Machine-learning estimates for known or invented materials.

ML-r2SCAN+rVV10 run on Cu₂In₂Zn₂Li [P4₂/mmc] finished: modulus of elasticity in tension = 90 GPa
ML-r2SCAN+rVV10 run on Y₄SbI₃ [I4/mmm] finished: interband part of Im ε(ω) at a photon energy of 0.75 eV = 13.0